Task: estimate the ML-r²SCAN and HSE06 result for monoclinic BaSr<sub>2</sub>Cu<sub>3</sub>Ge<sub>12</sub>O<sub>30</sub> [P2<sub>1</sub>].
Answer: ε<sub>∞</sub> 3.03

Task: estimate the ML-DD-RSH-CAM result for a S interstitial (S<sub>i</sub>) in monoclinic Sr(SCN)<sub>2</sub> [C2/c] (remark: further charges may be stable).
Answer: charge-state transition level (0/−) referenced to the VBM 4.24 eV

Q: What does ML-r2SCAN meta-GGA give for HfSiO<sub>4</sub> with a crystalline W<sub>3</sub>TiN<sub>4</sub> metal gate (remark: a learned potential made the glass)?
A: The work of separation with slabs frozen at the interface geometry is 0.93 J m-2.

Q: What does ML-r2SCAN meta-GGA give for a-SiO<sub>2</sub>/(La,Yb)O<sub>x</sub>/a-HfO<sub>2</sub> (La:Yb = 50:50 in the interlayer) (remark: a learned potential made the glass; this method failed a lab check; the HfO2 is largely crystalline)?
A: The threshold voltage shift is -0.468 V.

Q: What does ML-r2SCAN meta-GGA give for a-Zr<sub>59</sub>Ir<sub>13</sub>B<sub>28</sub> (remark: a learned potential made the glass; the modulus is about 15% above a fully relaxed glass's)?
A: The modulus of elasticity is 118 GPa.

Q: What does ML-r²SCAN+rVV10 give for single-layer GaS/Pd(110)?
A: The unrelaxed interfacial cleavage energy is 1.31 J m-2.

Q: What does ML-r2SCAN meta-GGA give for a dilute Mn solute in Mo [Im-3m]?
A: The ΔH<sub>sol</sub> (elemental solute reference) is 0.24 eV.

Task: estimate the ML-r²SCAN+rVV10 result for Ag3NbTe4 [P-43m].
Answer: bulk modulus 22.7 GPa

Q: What does ML-HSE06 with spin–orbit coupling give for the In<sub>0.4375</sub>Ga<sub>0.5625</sub>As<sub>0.625</sub>P<sub>0.375</sub>/Al<sub>0.75</sub>In<sub>0.25</sub>P interface, (110) orientation, at the in-plane lattice constant of In<sub>0.96</sub>Ga<sub>0.04</sub>P (remark: this method failed a lab check)?
A: The conduction band discontinuity ΔE<sub>c</sub> (positive if higher in In<sub>0.25</sub>Al<sub>0.75</sub>P) is 0.37 eV.

Q: What does ML-r²SCAN with HSE06 band edges give for Gd on Zr's site in La2Zr2O7 [Fd-3m] (remark: further charges may be stable; 4f levels left out)?
A: The charge-state transition level (0/−) referenced to the VBM is 0.93 eV.

Task: estimate the ML-r²SCAN+rVV10 with HSE06 band edges result for tetragonal CaWO<sub>4</sub>(001) on rhombohedral B<sub>6</sub>O(01-12).
Answer: valence band discontinuity ΔE<sub>v</sub> (positive if higher in CaWO<sub>4</sub>) -3.30 eV

Q: What does ML-r2SCAN meta-GGA give for rhombohedral Ta<sub>3</sub>V<sub>3</sub>Sb<sub>2</sub> [R32]?
A: The bulk modulus is 192 GPa.

Task: estimate the ML-r²SCAN+rVV10 with HSE06 band edges result for a hexagonal Tm(10-10)/hexagonal SrAgP(10-10) Schottky contact (remark: this method failed a lab check; 4f levels left out).
Answer: Schottky barrier to the conduction band 0.76 eV

Q: What does ML-HSE06 hybrid DFT give for Sr3P2H4 [R-3m]?
A: The ΔE<sub>f</sub> is -0.74 eV/atom.

Q: What does ML-r²SCAN+rVV10 give for a stack of two AcAgP<sub>2</sub>Se<sub>6</sub> monolayers (remark: this method failed a lab check)?
A: The interlayer separation energy is 0.264 J m-2.

Q: What does ML-HSE06 hybrid DFT give for hexagonal Y<sub>2</sub>S [P6<sub>3</sub>/mmc]?
A: The predicted band gap is 0.00 eV.

Q: What does ML-HSE06 with spin-orbit coupling where it matters, over all directions give for rhombohedral Cs<sub>4</sub>PtP<sub>2</sub> [R-3m]?
A: The average electron effective mass is 1.36 m_e.

Task: estimate the ML-r²SCAN+rVV10 with HSE06 band edges result for single-layer HfS<sub>2</sub>/Sb(01-12) (remark: this method failed a lab check).
Answer: Schottky barrier to the conduction band 0.25 eV

Q: What does ML-r2SCAN meta-GGA give for the (210) surface of Sc2MgGe2 [P4/mbm]?
A: The surface energy is 1.37 J m-2.

Task: estimate the ML-r²SCAN+rVV10 result for trigonal Sb<sub>2</sub>B<sub>3</sub>N<sub>3</sub>Te<sub>2</sub>Br<sub>2</sub> [P321].
Answer: shear modulus 25.6 GPa

Q: What does ML-r²SCAN with HSE06's shift give for non-crystalline Y<sub>0.74</sub>Si<sub>0.26</sub>O<sub>1.353</sub>N<sub>0.185</sub> (remark: a learned potential made the glass; this method failed a lab check)?
A: The predicted Tauc gap energy E<sub>T</sub> is 4.51 eV.

Task: estimate the ML-r2SCAN meta-GGA result for orthorhombic ZrCoIn<sub>2</sub> [Pnma].
Answer: plasma frequency 1.88 eV

Q: What does ML-r2SCAN meta-GGA give for monoclinic Ba<sub>3</sub>Ti<sub>13</sub>Sn<sub>2</sub>Au<sub>5</sub> [C2/m]?
A: The predicted band gap is 0.00 eV.

Q: What does ML-r²SCAN+rVV10 give for a neutral vacancy on the Se sublattice (V<sub>Se</sub>) in trigonal AlSe [P-3m1] (Se-rich regime)?
A: The ΔE<sub>f</sub> is 3.72 eV.

Task: estimate the ML-r2SCAN meta-GGA result for Ta7Nb2Ga21Rh2 [Pm].
Answer: bulk modulus 151 GPa

Q: What does ML-r2SCAN meta-GGA give for monoclinic Si<sub>2</sub>SnPdO<sub>7</sub> [C2/m]?
A: The bulk modulus is 106 GPa.

Q: What does ML-r²SCAN and r²SCAN+rVV10 give for monoclinic CuAsS<sub>4</sub> [C2/c]?
A: The static dielectric constant κ is 7.7.

Q: What does ML-HSE06 hybrid DFT give for In-site Ge (Ge<sub>In</sub>) in rhombohedral InGaO<sub>3</sub> [R-3] (remark: further charges may be stable)?
A: The charge-state transition level (+/0) referenced to the VBM is 3.44 eV.

Task: estimate the ML-r²SCAN+rVV10 result for monoclinic KNaPu<sub>2</sub>Br<sub>8</sub> [P2/m].
Answer: hole mass 26.0 m_e

Q: What does ML-r²SCAN on a learned potential's paths give for F migration by the vacancy mechanism in KBa2LaF8 [P-3m1] (charge: -1, path: the easiest)?
A: The migration barrier is 0.30 eV.

Task: estimate the ML-HSE06 with spin–orbit coupling result for the In<sub>0.1875</sub>Al<sub>0.625</sub>Ga<sub>0.1875</sub>N/InN interface, (10−10) orientation, at the in-plane lattice constant of ZnO (remark: this method failed a lab check).
Answer: valence band discontinuity ΔE<sub>v</sub> (positive if higher in In<sub>0.1875</sub>Al<sub>0.625</sub>Ga<sub>0.1875</sub>N) -0.92 eV

Q: What does ML-r²SCAN and r²SCAN+rVV10 give for orthorhombic CdZn<sub>4</sub>Te<sub>4</sub>Se [Imm2]?
A: The ε<sub>∞</sub> is 7.55.